Estimated by a model fitted to DFT

estimated HSE06 run on monoclinic HfO2 in P21/c, Na on Hf's site next to interstitial Be (remark: shallow levels aren't counted) finished: ε(+1/-1) above the valence band maximum = 1.03 eV